* amorphous Bi74H26 (mass density 2.182 g cm⁻³): ML-r²SCAN+rVV10 (remark: a learned potential made the glass) formation energy per atom (E_form) 0.1 eV/atom
* P4/nmm AgLaOS(001) on F-43m InP(100), fit 2: ML-r²SCAN+rVV10 with HSE06 band edges valence band step from InP to AgLaOS -0.3 eV
* orthorhombic Lu8AcLiO13 (space group #63): ML-r2SCAN meta-GGA hole effective mass mh* 2.8 mₑ
* hexagonal W3Mg2O8 (space group #186), point defect O_{i}: ML-HSE06 hybrid DFT (remark: further charges may be stable) acceptor ionization energy (0/−) 1.9 eV
* orthorhombic Ga4Sb3As (space group #55), As_Sb + Sb_As antisite pair, charge: 0: ML-r²SCAN+rVV10 E_f (close antisite pair) -0.1 eV
* β-(InxGa1−x)2O3 (x = 0.125)/β-Al0.25In0.25Ga1.5O3, (−201) orientation, at the in-plane lattice constant of β-AlIn0.25Ga0.75O3: an ML model of a dielectric-dependent hybrid + SOC (remark: this method failed a lab check) conduction band step from β-In0.25Ga1.75O3 to β-Al0.25In0.25Ga1.5O3 0.2 eV
* Hf2Co2Zn (space group P4/mbm): ML-r2SCAN meta-GGA elastic shear modulus 56 GPa
* tetragonal Co5Ta4As5 (space group #82), point defect Te_{As}, defect formation energy minimized over growth conditions: ML-r²SCAN with HSE06 band edges (remark: further charges may be stable) E_form (EF at midgap) 0.1 eV
* monoclinic ZnAu9 (space group #12): ML-r2SCAN meta-GGA compression modulus 149 GPa
* Hg0.25Zn0.625Mg0.125S/InxAl1−xP (x = 0.625), (001) orientation, at the in-plane lattice constant of AlAs: ML-HSE06 + SOC (remark: this method failed a lab check) valence band step from In0.625Al0.375P to Hg0.25Zn0.625Mg0.125S -0.6 eV
* Zr3Ge2B20O40 (space group P21): ML-HSE06 hybrid DFT high-frequency relative permittivity 2.6
* Cu2Pd3O5 (space group P42/m): ML-r²SCAN+U (remark: without LO-TO splitting) highest Γ-point phonon frequency 627 cm^-1